We used a machine-learned model to estimate what the named method would give for every value below; these are not calculations or measurements. Some random noise has been added.

System: S_O-Ga_Si in alpha-quartz SiO₂; functional: ML-predicted DFT-HSE06; Eb (energy released on pairing) for neutral defects: 1.5 eV.
Note on a vacancy on the Ge sublattice adjacent to the F interstitial in α-quartz germanium dioxide: binding energy (positive if they attract) (between neutral defects) with ML-predicted DFT-HSE06 is 4.2 eV.
With ML-predicted DFT-HSE06, the complex binding energy for neutral defects (positive = bound) for Pt on Cd's site next to interstitial Ta in zinc-blende CdTe (F-43m) is 2.1 eV.
ML-predicted DFT-HSE06 puts the Eb for neutral pair from neutral constituents (positive = bound) for Ag on Ca's site next to Cd on Ca's site in CaF2 (Fm-3m) at 1.2 eV.
We report the ML-predicted DFT-HSE06 pair binding energy (neutral defects, positive means attraction) for Mo on In's site next to N on O's site in bixbyite In2O3 (Ia-3) as 2.3 eV.
For a system consisting of a complex of a F interstitial defect and a Se-on-C substitution in 4H-carborundum (P63mc), the ML-predicted DFT-HSE06 binding energy (positive if they attract) (between neutral defects) is 2.5 eV.
For the sulfur-barium pair (S_O–Ba_Ge) in α-quartz germanium oxide (P3_121, #152), the binding energy (positive if they attract) (between neutral defects) at the ML-predicted DFT-HSE06 level of theory is 2.1 eV.
With exchange and correlation described by ML-predicted DFT-HSE06, the binding energy (positive if they attract) (between neutral defects) for interstitial Cl next to interstitial Ti in Si2N2O (Cmc21) is about 4.86 eV.
Property: binding energy (> 0 is attractive) for neutral defects; system: the C$_\text{N}$–N$_\text{i}$ complex in wurtzite aluminium nitride (P6$_3$mc); ML-predicted DFT-HSE06 value: 3.50 eV.
Q: What is the ML-predicted DFT-HSE06 binding energy Eb (neutral defects, positive means attraction) for the complex formed by fluorine replacing nitrogen and an interstitial platinum atom in hexagonal BN? A: 5.5 eV.
In ML-predicted DFT-HSE06, the binding energy for neutral pair from neutral constituents (energy cost of separating the pair) associated with C on Sb's site next to Te on Sb's site in zinc-blende GaSb (F-43m) is 0.8 eV.
The ML-predicted DFT-HSE06 complex binding energy (isolated defects minus complex) for neutral defects for P incorporated on the O sublattice complexed with Sr incorporated on the Zn sublattice in zinc oxide is -0.8 eV.
The ML-predicted DFT-HSE06 complex binding energy (neutral pair from neutral constituents, isolated defects minus complex) for a substitutional lithium impurity at the zirconium site neighboring zinc at an interstitial site in ordered Hf0.5Zr0.5O2 (Pc, chemically ordered alloy) is 6.9 eV.
This section concerns Al on Ga's site next to Sr on Ga's site in β-Ga2O3 (C2/m), whose binding energy Eb (positive = bound) for neutral defects in ML-predicted DFT-HSE06 is 0.68 eV.
